A machine-learned model estimated all of the following values to approximate the stated functional; they are not calculations or measurements. Some random noise has been added.

If you need the pairing energy (isolated neutral defects minus neutral pair, positive if bound) for the Cl interstitial with S occupying one As site as its nearest neighbour in AlAs (F-43m), ML-predicted HSE06 gives 2.2 eV.
Within the ML-predicted HSE06 approximation, the pair binding energy (neutral charge states, negative if unbound) for silicon containing one O atom in an interstitial position and a single Co interstitial as nearest neighbours takes the value 0.5 eV.
Modelling the first-neighbour pair formed by substitutional N on the Se site and Si substituting for Se in monolayer MoSe2 with ML-predicted HSE06, one finds that the binding energy (energy released when two neutral defects form a neutral pair) is 0.6 eV.
The ML-predicted r2SCAN data give the best-site segregation energy for an interstitial Cr atom at the plane of contact between Ti2Pd and Si(110) (remark: an idealized interface) as -2.1 eV.
ML-predicted HSE06 puts the pair binding energy (energy of the isolated neutral defects minus that of the neutral pair) for a defect pair in rhombohedral LaAlO3 with the Al interstitial next to substitutional Se on the O site at 0.5 eV.
For the best-site segregation energy (interface minus semiconductor interior) for Sc at an interstitial site at the plane of contact between Ag (fcc) and Ge(001) (remark: an idealized interface), the ML-predicted r2SCAN value is -2.20 eV.
Turning to an overlayer of Cu(001) on aluminium diboride-type MgB2(10-11) with Zr impurities at 1.4e15 cm⁻² at the buried interface (remark: this method has passed no lab check, and failed one on pairs that react), the ML-predicted r2SCAN+rVV10 relaxed work of separation (cost per unit area of detaching the film, with the impurity on the more favourable face) amounts to 3.1 J/m2.
Entry for a single In vacancy paired with Fe at a site normally held by In at nearest-neighbour distance in InGaZnO4: ML-predicted HSE06 pairing energy (isolated neutral defects minus neutral pair, positive if bound) = 1.37 eV.
Here the dopant segregation energy for the Hf3Si2 (U3Si2 type)/Ge(111) interface with P occupying one Ge site (remark: an idealized interface) is given by ML-predicted r2SCAN as -2.0 eV.
Question: For one Cr atom in an interstitial position and an extra N atom between lattice sites side by side in Si3N4 (P63/m), what is the neutral complex binding energy in ML-predicted HSE06? Answer: 6.06 eV.
The value we adopt for the ML-predicted r2SCAN segregation energy per dopant atom of Se occupying one Si site at the Si(001) face beneath a layer of Sc (hcp) (remark: an idealized interface) is -2.8 eV.
If ML-predicted r2SCAN+rVV10 is used for the Ni(111)/ZrN(110) (rock salt structure) interface with 7.9 atoms of H per square nanometre (remark: this method has passed no lab check, and failed one on pairs that react), the resulting relaxed interfacial work of separation is 2.49 J/m2.
